Q: What does ML-hybrid DFT (HSE06) give for aluminum tantalate (#15)?
A: The estimated band-gap energy (incl. SOC) is 5.48 eV.

Task: estimate the ML-DFT (r2SCAN) result for Hf3Zr3Ti2Sn4C4 (#38).
Answer: estimated band-gap energy (incl. SOC) 0.00 eV

Task: estimate the ML-DFT (r2SCAN) result for Ba6Si2P (#14).
Answer: estimated band-gap energy (incl. SOC) 0.01 eV

Task: estimate the ML-GW (G0W0@r2SCAN) result for V2Ga2Fe3Sn2O12 (Cmmm).
Answer: estimated band-gap energy (incl. SOC) 1.20 eV

Q: What does ML-DFT (r2SCAN) give for CaHf2TeO8 (Cmmm)?
A: The estimated band-gap energy (incl. SOC) is 2.86 eV.

Task: estimate the ML-DFT (r2SCAN) result for Nb8Fe (#69).
Answer: estimated band-gap energy (incl. SOC) 0.00 eV

Task: estimate the ML-DFT (r2SCAN) result for Ti2Ta2CrB6 (Cmmm).
Answer: estimated band-gap energy (incl. SOC) 0.00 eV

Task: estimate the ML-r2SCAN+rVV10 result for Rh2IrTe6 (P-31m).
Answer: estimated band-gap energy (incl. SOC) 0.00 eV